A fitted model's guesses for possibly hypothetical materials (not first-principles results):

Compound & Symmetry & System & Method & Remark & Result \\
\hline
junction between SrHf0.5Sn0.5O3 and CaSnO3 on a (001) SrSnO3 substrate & - & - & an ML model of a dielectric-dependent hybrid + spin-orbit coupling & this method failed a lab check & valence-band offset (SrHf0.5Sn0.5O3 minus CaSnO3) 0.03 eV \\
PtZn2 (01-11) & P-3m1, #164 & - & ML-r²SCAN & - & workfunction 4.67 eV \\
Ga3InS9Y2 & P6_1, #169 & - & ML-r²SCAN+rVV10 & - & E_f -1.33 eV atom⁻¹ \\
YC2 on H-terminated diamond(110) & - & - & ML-r²SCAN with HSE06 band edges & this method failed a lab check & φ_Bn 4.25 eV \\
AsKLi2 (111) & Fm-3m, #225 & - & ML-r²SCAN+rVV10 & - & IP 2.07 eV \\
CdHg2MgTe4 & I-42m, #121 & substitutional vanadium on the Mg site & ML-HSE06 & further charges may be stable & charge-state transition level (+/0) referenced to the VBM 0.71 eV \\
single-layer BiOBr contacted by Bi (0001) & - & - & ML-r²SCAN+rVV10 with HSE06 band edges & this method failed a lab check & φ_Bn -0.30 eV \\
SbB2O3F3 & Cm & (11-2) surface & ML-r²SCAN+rVV10 & - & γ_surf 0.51 J m⁻² \\
Mo3RuV2 (11-23) & R-3m, #166 & - & ML-r²SCAN & - & γ_surf 3.09 J m⁻² \\
amorphous As72Mg28 oxynitride with 36% N & - & - & ML-r²SCAN & a learned potential made the glass & predicted gap with tail states 2.55 eV \\
Pd3B in contact with AlGaAs2 (110) & - & - & ML-r²SCAN with HSE06 band edges & this method failed a lab check & φ_Bn 0.96 eV \\
amorphous Si13.1Al12.3B12O62.6 & - & - & ML-r²SCAN with HSE06's shift & a learned potential made the glass; this method failed a lab check & predicted band gap energy by the Tauc method 6.92 eV \\